Surrogate-model predictions for known or invented materials (not calculations):

Within ML-r2SCAN+rVV10, BaGeTe2 (P2_1/c) is found to have a mean phonon frequency of 94 cm-1.
V3Mn3Sb2As4O24 (Cmmm) was studied in ML-r2SCAN+U, where its mean phonon frequency equals 409 cm-1.
Within ML-r2SCAN+rVV10, AlCu2SiTe4 (I-42m) is found to have a mean phonon frequency of 156 cm-1.
Within ML-r²SCAN, PtSrCuO4 (Imma) is found to have a mean phonon frequency of 339 cm-1.
Within ML-r²SCAN, Rh4Sn10Fe6ZrTb2 (P3m1) is found to have a mean phonon frequency of 139 cm-1.
Within ML-r2SCAN+U, Ce2CO4Te (Pbcm) is found to have a mean phonon frequency of 374 cm-1.
Within ML-r2SCAN+rVV10, C4H10MgCl4F6N2 (C2/c) is found to have a mean phonon frequency of 960 cm-1.
Within ML-r²SCAN, Ag3BiS4 (I-42m) is found to have a mean phonon frequency of 143 cm-1.
Within ML-r²SCAN, CuSc (Pm-3m) is found to have a mean phonon frequency of 144 cm-1.
Within ML-r²SCAN, Zn4Ho8Ba5O21 (I4/m) is found to have a mean phonon frequency of 273 cm-1.
FeVO4 (ferric vanadate) (I4_1/amd) was studied in ML-r²SCAN, where its mean phonon frequency equals 393 cm-1.
Within ML-r²SCAN, Pt3W3C (Fd-3m) is found to have a mean phonon frequency of 194 cm-1.
Within ML-r²SCAN, Ga4CuTm2O10 (P2_1/c) is found to have a mean phonon frequency of 361 cm-1.
FeN (iron mononitride) (Pnma) was studied in ML-r²SCAN, where its mean phonon frequency equals 366 cm-1.
Within ML-r2SCAN+U, MgFr2F6 (Fm-3m) is found to have a mean phonon frequency of 203 cm-1.
Within ML-r2SCAN+U, MgSO4 (magnesium sulfate) (Cmcm) is found to have a mean phonon frequency of 526 cm-1.